orthorhombic GaPdIr(100) surface (space group Pnma); ML-r2SCAN; work function φ: 4.64 eV